Surrogate-model predictions (not calculations).

Calculations on the (0 1 0) facet of SrTi<sub>2</sub>SnO<sub>6</sub> in Pbam, no. 55 with ML-r2SCAN yield an ionization energy of 5.27 eV.

With ML-r2SCAN+rVV10, we obtain for the (01-18) surface of GaS in R-3m an ionization energy of 5.95 eV.